Surrogate-model predictions for materials that may not exist (not calculations):

We ran ML-r2SCAN meta-GGA on Rb5Li4Ag6Br10Cl5 (Pmma) and found that its ε$_{∞}$ is 3.2. When rhombohedral yttrium niobium nitride YNbN$_{2}$ (#160) is calculated with ML-r2SCAN meta-GGA, the E$_{f}$ is -1.6 eV per atom. When amorphous Ge$_{0.13}$P$_{0.15}$S$_{0.72}$ is calculated with ML-r2SCAN+rVV10 (remark: a learned potential made the glass), the ρ is 2.3 g/cm³. We ran ML-r2SCAN+rVV10 on amorphous Si$_{0.7}$Ge$_{0.15}$Mg$_{0.15}$O$_{1.85}$ (remark: a learned potential made the glass) and found that its ρ is 2.6 g/cm³. We ran ML-DD-RSH-CAM on the point defect $\mathrm{I_{Se}}$ in rhombohedral ScSiSe$_{3}$ (#148) (remark: further charges may be stable) and found that its transition level ε(1+/0) measured from the VBM is 2.2 eV. When α-dilanthanum trisulfide (temp. 300 K) is calculated with ML-r2SCAN+rVV10, the κ$_{L}$ (isotopically pure) is 2.8 W/m·K. When amorphous Hf$_{0.63}$Al$_{0.21}$Si$_{0.16}$O$_{1.895}$ is calculated with ML-r2SCAN meta-GGA (remark: a learned potential made the glass), the DC dielectric constant is 14. When glassy S-Ga-Ca (37 at.% Ga and 14 at.% Ca, balance S) is calculated with ML-r2SCAN+rVV10 (remark: a learned potential made the glass), the formation energy is -1.0 eV per atom. When a (33-1)-oriented surface of monoclinic Zn$_{3}$TeSe$_{2}$ (#9) is calculated with ML-r2SCAN meta-GGA, the surface energy γ is 0.4 J/m2. We ran ML-r2SCAN+rVV10 with HSE06 band edges on As on Li's site in NaLiZn2As2 (I-42d) (remark: further charges may be stable) and found that its acceptor ionization energy (0/1-) is 1.1 eV. When the neutral point defect $\mathrm{V_{Si}}$ in rhombohedral Zr$_{5}$PuSi$_{4}$C$_{3}$ (#160) (μ_Si at the Si-rich limit) is calculated with ML-r2SCAN meta-GGA, the E$_{f}$ is 1.6 eV. We ran ML-HSE06 hybrid DFT on the point defect $\mathrm{Mg_{Cu}}$ in kesterite SnZnCuAgSe$_{4}$ (remark: further charges may be stable) and found that its transition level ε(1+/0) measured from the VBM is 0.7 eV. We ran ML-r2SCAN and r2SCAN+rVV10 on Ge2As2Se5 (P-3m1) and found that its static ε$_{r}$ is 204. We ran ML-r2SCAN meta-GGA on a (11-20)-oriented surface of trigonal Mn-Co compound Mn$_{5}$Co (#164) and found that its E$_{vac}$ − E$_{F}$ is 4.5 eV. We ran ML-r2SCAN+rVV10 with HSE06 band edges on Fm-3m TiC(100) on Pnnm FeAs2(010) (remark: this method failed a lab check) and found that its n-type SBH is 0.2 eV. When monoclinic Al$_{2}$Rb$_{2}$GeTeSe$_{3}$S$_{2}$ (#12) is calculated with ML-r2SCAN+rVV10, the bulk modulus is 17 GPa. When monoclinic C$_{10}$H$_{9}$ClN$_{2}$O$_{4}$ (#7) is calculated with ML-HSE06 with spin-orbit coupling where it matters, over all directions, the m$_{e}$* is 6 m_e. When a (111)-oriented surface of orthorhombic Ni-Zn compound Ni$_{5}$Zn$_{2}$ (#66) is calculated with ML-r2SCAN meta-GGA, the E$_{vac}$ − E$_{F}$ is 4.6 eV. When Cu with Ga in solid solution (650 K) is calculated with ML-r2SCAN meta-GGA, the ΔG$_{seg}$ at grain boundaries is -0.2 eV. We ran ML-r2SCAN+rVV10 on a NaF(100) (Fm-3m)/Pb$_{2}$OClF(001) (Cmme) junction, lattice match 2 (remark: this method failed a lab check) and found that its work of interfacial separation is 0.3 J/m2. We ran ML-r2SCAN meta-GGA on amorphous Na42Al35Ca23 oxide (remark: a learned potential made the glass) and found that its DC dielectric constant is 9. We ran ML-r2SCAN meta-GGA on monoclinic Mn-Pd-Al compound MnPd$_{6}$Al$_{3}$ (#11) and found that its bare plasma frequency ω$_{pl}$ is 4.0 eV. When amorphous SiZrO$_{x}$N$_{y}$ (Si:Zr = 72:28, O:N = 41:59) is calculated with ML-r2SCAN+rVV10 (remark: a learned potential made the glass), the formation energy is -2.0 eV per atom. We ran ML-r2SCAN meta-GGA on rhombohedral Bi$_{3}$Ga$_{2}$In$_{9}$B$_{14}$O$_{42}$ (#167) and found that its ε$_{∞}$ is 3.7.